Ca2 O10 V2 W1 in R3 was studied in ML-r²SCAN, where its mean electron mass equals 6 m_e.